Ag2B2Se7 (space group C2/c) by ML-DFT (r2SCAN) → stiffness coefficient c33 57 GPa
Ru3Si9B36C (space group R3m) by ML-DFT (r2SCAN) → stiffness coefficient c33 439 GPa
GeBe₃ (space group R3̄m) by ML-DFT (r2SCAN) → stiffness coefficient c33 235 GPa
Sm₆Zr₃Ga₂₃Co₆ intermetallic (space group Pnnn) by ML-DFT (r2SCAN) → stiffness coefficient c33 185 GPa